Within ML-r2SCAN, quasi-harmonic to first order, Ti2ScZr3 (C2/m) is found to have a mean linear thermal expansion coefficient at 300 K from r2SCAN of 8.0 ×10⁻⁶ K⁻¹.
Within ML-r2SCAN meta-GGA, a Nb3Os/AlAs(001) stack is found to have an interface energy of 1.04 J m⁻².
Within ML-HSE06 + spin-orbit coupling, AlSb/Hg0.3125Cd0.6875Se on GaSb(001) (remark: this method failed a lab check) is found to have a valence band lineup (AlSb measured from Hg0.3125Cd0.6875Se) of 0.83 eV.
Within ML-r2SCAN on a learned potential's paths, interstitial aluminum diffusion in Al3Y5C4 (P4/mbm) (path: the easiest) is found to have an activation barrier for hopping of 0.80 eV.
Within ML-r2SCAN+rVV10 with HSE06 band edges, a film of orthorhombic Sr2PdO3(001) on cubic GaAs(110) is found to have a valence band lineup (Sr2PdO3 measured from GaAs) of -0.01 eV.
Within ML-r2SCAN+rVV10, Na(110) on Ti-ended Ti2AlN(0001) (211 MAX structure) (remark: this method failed a lab check) is found to have a work of separation of 1.49 J m⁻².
Within ML-r2SCAN meta-GGA, Pb3Rh12Fe4Nb2Tm6 (P4/mbm) is found to have an electrical resistivity at 300 K of 57 μΩ cm.
The (010) surface of RuNi3Ge (Cmcm) was studied in ML-r2SCAN meta-GGA, where its work function Φ equals 4.74 eV.